Surrogate-model predictions

When rhombohedral RbSmO2 (10-14) with a hexagonal NaO (10-10) overlayer is calculated with ML-estimated r²SCAN+rVV10, the work of separation is 0.92 J/m².
When Cmce Ga(111) on R3c BiAlO3(11-20) is calculated with ML-estimated r²SCAN+rVV10 (remark: this method failed a lab check: work of separation), the work of separation is 1.27 J/m².
We ran ML-estimated r²SCAN+rVV10 on cubic LiCl (100) with a cubic MgSc2S4 (110) overlayer and found that its work of separation is 0.34 J/m².
When Fd-3m CoAl2O4(100) on P42/nmc ZrO2(001) is calculated with ML-estimated r²SCAN+rVV10, the work of separation is 2.33 J/m².
When cubic MgAl2O4 (110) with a cubic Ir2P (110) overlayer is calculated with ML-estimated r²SCAN+rVV10 (remark: this method failed a lab check: work of separation), the work of separation is 1.48 J/m².
When cubic FeSi (110) with a hexagonal C (0001) overlayer is calculated with ML-estimated r²SCAN+rVV10 (remark: this method failed a lab check: work of separation), the work of separation is 0.3 J/m².
When cubic AlP (110) with a cubic CdTe (110) overlayer is calculated with ML-estimated r²SCAN+rVV10, the work of separation is 0.61 J/m².
When cubic Ar (100) with an orthorhombic PtSi (100) overlayer is calculated with ML-estimated r²SCAN+rVV10 (remark: this method failed a lab check: work of separation), the work of separation is 0.17 J/m².
When tetragonal CuInTe2 (110) with a rhombohedral Bi (0001) overlayer is calculated with ML-estimated r²SCAN+rVV10 (remark: this method failed a lab check: work of separation), the work of separation is 0.28 J/m².
When P4/nmm HfSiS(001) on Pnna GeAsSe(001) is calculated with ML-estimated r²SCAN+rVV10 (remark: this method failed a lab check: work of separation), the work of separation is 0.45 J/m².
When cubic YSb (100) with a tetragonal V5Si3 (110) overlayer is calculated with ML-estimated r²SCAN+rVV10, the work of separation is 2.28 J/m².
When cubic PtSn2 (110) with a cubic Rh2P (110) overlayer is calculated with ML-estimated r²SCAN+rVV10, the work of separation is 2.27 J/m².
When I4/mcm W5Si3(110) on P-1 Te3SeO8(001) is calculated with ML-estimated r²SCAN+rVV10 (remark: this method failed a lab check: work of separation), the work of separation is 3.82 J/m².
We ran ML-estimated r²SCAN+rVV10 on hexagonal Pt2Ge (11-21) with a hexagonal Co (10-10) overlayer and found that its work of separation is 3.24 J/m².
We ran ML-estimated r²SCAN+rVV10 on hexagonal AlB2 (10-11) with a cubic RuAl (110) overlayer and found that its work of separation is 4.03 J/m².
When Pnnm OsAs2(010) on 4H SiC(0001)A is calculated with ML-estimated r²SCAN+rVV10, the work of separation is 3.39 J/m².
We ran ML-estimated r²SCAN+rVV10 on cubic YNiBi (100) with a tetragonal FeF2 (001) overlayer and found that its work of separation is 1.68 J/m².
We ran ML-estimated r²SCAN+rVV10 on cubic NdB6 (111) with a cubic Pd (100) overlayer and found that its work of separation is 3.11 J/m².
We ran ML-estimated r²SCAN+rVV10 on orthorhombic YScO3 (100) with an orthorhombic Ir2Si (010) overlayer (remark: this method failed a lab check: work of separation) and found that its work of separation is 1.84 J/m².
We ran ML-estimated r²SCAN+rVV10 on cubic Li2O (111) with a tetragonal AgAlS2 (101) overlayer and found that its work of separation is 0.42 J/m².
We ran ML-estimated r²SCAN+rVV10 on cubic Ca (100) with a cubic ZrB12 (100) overlayer and found that its work of separation is 2.57 J/m².
We ran ML-estimated r²SCAN+rVV10 on orthorhombic DyCl3 (010) with an orthorhombic YSi (111) overlayer (remark: this method failed a lab check: work of separation) and found that its work of separation is 0.72 J/m².
When the Mg (0001)/V-terminated V2AlC (0001) interface is calculated with ML-estimated r²SCAN+rVV10 (remark: this method has passed no lab check, and failed one on pairs that react), the work of separation is 2.74 J/m².
We ran ML-estimated r²SCAN+rVV10 on cubic Cs (100) with a cubic TaC (100) overlayer and found that its work of separation is 0.63 J/m².
We ran ML-estimated r²SCAN+rVV10 on hexagonal CaIn2P2 (0001) with a rhombohedral Sb2Te2Se (0001) overlayer and found that its work of separation is 0.93 J/m².
We ran ML-estimated r²SCAN+rVV10 on the Os (0001)/SrO-terminated SrTiO3 (001) interface (remark: this method failed a lab check: a work of adhesion's change between two substrates) and found that its work of separation is 0.78 J/m².
When hexagonal ThNi2 (0001) with a cubic Ta (111) overlayer is calculated with ML-estimated r²SCAN+rVV10, the work of separation is 4.54 J/m².
When I-4 Ti3Ge(101) on P6/mmm HfB2(11-20) is calculated with ML-estimated r²SCAN+rVV10, the work of separation is 4.26 J/m².
When P4/nmm LaOBr(001) on I-42d CdSnAs2(100) is calculated with ML-estimated r²SCAN+rVV10, the work of separation is 0.34 J/m².
When monoclinic GdNbO4 (110) with a hexagonal V2AlC (0001) overlayer is calculated with ML-estimated r²SCAN+rVV10 (remark: this method failed a lab check: work of separation), the work of separation is 2.06 J/m².
When W (110) (Im-3m) with a trigonal IrGe4 (10-10) overlayer is calculated with ML-estimated r²SCAN+rVV10, the work of separation is 3.67 J/m².
We ran ML-estimated r²SCAN+rVV10 on cubic NdCd (110) with a tetragonal RuO2 (110) overlayer and found that its work of separation is 3.97 J/m².